Estimated by a model fitted to DFT

Task: estimate the ML-predicted r2SCAN+rVV10 result for a tetragonal MgH<sub>2</sub>(100)/orthorhombic GdAlO<sub>3</sub>(001) stack.
Answer: work of separation 1.94 J/m2

Task: estimate the ML-predicted r2SCAN+rVV10 result for a hexagonal Cd(10-10)/cubic ZrC(100) stack.
Answer: work of separation 1.59 J/m2

Q: What does ML-predicted r2SCAN+rVV10 give for a cubic HfRu(111)/rutile IrO<sub>2</sub>(100) stack?
A: The work of separation is 4.33 J/m2.

Task: estimate the ML-predicted r2SCAN+rVV10 result for P63/mmc Ru2B3(10-10) on Im-3m Cr(110).
Answer: work of separation 5.05 J/m2

Task: estimate the ML-predicted r2SCAN+rVV10 result for a rock-salt NdSb(100)/cubic SrMg(110) stack.
Answer: work of separation 0.92 J/m2

Q: What does ML-predicted r2SCAN+rVV10 give for a rutile RuO<sub>2</sub>(100)/tetragonal CuGaSe<sub>2</sub>(110) stack (remark: this method failed a lab check: work of separation)?
A: The work of separation is 0.8 J/m2.

Q: What does ML-predicted r2SCAN+rVV10 give for an orthorhombic Ta<sub>5</sub>B<sub>6</sub>(010)/cubic ZrRu(111) stack?
A: The work of separation is 5.39 J/m2.

Q: What does ML-predicted r2SCAN+rVV10 give for the N-terminated antiperovskite-type Ti<sub>3</sub>AlN(001)/Ca(001) interface (remark: this method has passed no lab check, and failed one on pairs that react)?
A: The work of separation is 1.41 J/m2.

Q: What does ML-predicted r2SCAN+rVV10 give for a rhombohedral BiAlO<sub>3</sub>(11-20)/trigonal BaSb<sub>2</sub>O<sub>6</sub>(10-12) stack?
A: The work of separation is 1.53 J/m2.

Task: estimate the ML-predicted r2SCAN+rVV10 result for a fluorite-type PtIn<sub>2</sub>(110)/cubic Ir(110) stack.
Answer: work of separation 3.66 J/m2

Q: What does ML-predicted r2SCAN+rVV10 give for a tetragonal TiH<sub>2</sub>(101)/orthorhombic AlInN<sub>2</sub>(010) [wurtzite (10-10)] stack (remark: this method failed a lab check: work of separation)?
A: The work of separation is 2.69 J/m2.

Q: What does ML-predicted r2SCAN+rVV10 give for a β-W(111)/hexagonal InN(0001)B stack (remark: this method failed a lab check: work of separation)?
A: The work of separation is 4.81 J/m2.